1. Ga (010) on a BeO (11−20) substrate: ML-r²SCAN+rVV10 (remark: this method failed a lab check) W_sep 0.35 J/m²
2. Pt(111) on Pd2Si(0001) (Fe2P structure): ML-r²SCAN+rVV10 (remark: this method failed a lab check) W_sep 3.54 J/m²
3. CuAu (101) on a PbF2 (111) substrate: ML-r²SCAN+rVV10 (remark: this method failed a lab check) W_sep 0.62 J/m²
4. Mg (0001) on a B-terminated W2B (001) substrate: ML-r²SCAN+rVV10 (remark: this method failed a lab check) W_sep 2.44 J/m²
5. Zn(0001) on BaO-ended BaTiO3(001) (cubic perovskite structure): ML-r²SCAN+rVV10 (remark: this method failed a lab check) W_sep 0.65 J/m²
6. Ru (0001) on a β-gallia-structured Ga2O3 (010) substrate: ML-r²SCAN+rVV10 (remark: this method failed a lab check) W_sep 2.42 J/m²
7. Y (0001) on a LiYF4 (112) substrate: ML-r²SCAN+rVV10 (remark: this method failed a lab check) W_sep 0.90 J/m²
8. Cu3Au (111) on a Nb2C (01−11) substrate: ML-r²SCAN+rVV10 (remark: this method failed a lab check) W_sep 3.13 J/m²